Estimated by a model fitted to DFT

formula, space group, case, theory, remark, result
wurtzite GaN, P63mc, O_N-O_i pair, ML-predicted HSE06, -, binding energy (Fermi level at mid-gap) 0.4 eV
β-Ga2O3, C2/m, Al_Ga-N_O pair, estimated HSE06, -, fixed-charge binding energy for Al_Ga(0) + N_O(+4) → Al_Ga–N_O(+4) -0.55 eV
4H-SiC, P63mc, F_C-Fe_i complex, estimated HSE06, shallow levels aren't counted, transition level for 0/-1 relative to the VBM 2.85 eV
beta-Si3N4, P63/m, "N on Si's site next to interstitial vanadium (V, which isn't a vacancy)", ML-HSE06, -, "E_bind (N_Si (q = -1) + vanadium_i (q = +1) → (N_Si–vanadium_i) (q = 0), positive = bound) 4.6 eV"
bixbyite In2O3, -, N on O's site next to interstitial Cl, ML-predicted HSE06, -, energy released by the reaction N_O(+3) + Cl_i(+1) → N_O–Cl_i(+4) -0.8 eV
α-Al2O3, -, complex of the Re_Al substitutional defect and Li substituting for Al at nearest-neighbour separation, ML-predicted HSE06, shallow levels aren't counted, position of the -1/-2 level above the VBM 5.65 eV
polar orthorhombic HfO2, -, K_Hf substitutional defect as a nearest neighbour of the Hf monovacancy, surrogate HSE06, shallow levels aren't counted, E(-5/-7) − E_VBM 2.81 eV
zinc-blende GaSb, F-43m, Na on Ga's site next to Sr on Ga's site, ML-HSE06, shallow levels aren't counted, transition level above valence band (-1/-2) 0.36 eV
zinc-blende GaAs, F-43m, Re atom occupying a Ga site next to interstitial H, ML-predicted HSE06, -, complex binding energy with E_F at the valence band's top -0.19 eV
bulk 2H-MoS2, -, nearest-neighbor pair of a Sn_Mo substitution and a Ba_Mo substitution, surrogate HSE06, shallow levels aren't counted, -1/-2 ionization level above the VBM 0.65 eV
zinc-blende BAs, -, complex of beryllium on the boron site and lanthanum replacing a boron atom, ML-estimated HSE06, -, pair binding energy at total charge 0 0.36 eV
cubic BN, -, single Cl atom replacing N with the C_N substitutional defect as its nearest neighbour, estimated HSE06, shallow levels aren't counted, location of ε(+1/-1) above the valence band edge 5.57 eV